- trigonal Ba<sub>3</sub>Ge<sub>6</sub>O<sub>12</sub>N<sub>2</sub> [No. 147]: ML-r²SCAN static ε<sub>r</sub> 11.1